Rough figures, taken from calculations and perturbed at random

Cl migration by the interstitial mechanism in WSe2 (space group P63/mmc) (bulk 2H, charge -1) was studied in approximate HSE06 (remark: r2SCAN's barrier changed by -0.29 eV from the smaller supercell to the larger, so it may not be converged in the cell's size), where its migration barrier (within the (0 0 1) plane) equals 2 eV.
Within approximate r2SCAN, interstitial Sn diffusion in rhombohedral yttrium oxyfluoride (space group R-3m) (neutral) (remark: The r2SCAN search in the smaller supercell gave a path whose top lies 0.5 eV above this path's highest saddle in that same cell; In r2SCAN another form that isn't compact lies up to 0.6 eV below the one that the barrier counts from; In r2SCAN the search met a form with two or more host atoms on other elements' sites, 2.4 eV under the path's top; The lowest form's or the saddle's largest moves, in the smaller cell and then in HSE06, add up to over 0.8 Å, so HSE06's value is less sure) is found to have a migration barrier (within the (0 0 1) plane) of 0.76 eV.
Within approximate r2SCAN, N migration by the interstitial mechanism in HfO2 (space group Pca21) (polar orthorhombic, charge -3) (remark: r2SCAN's barrier changed by -0.35 eV from the smaller supercell to the larger, so it may not be converged in the cell's size) is found to have a migration barrier (along [0 0 1]) of 1.55 eV.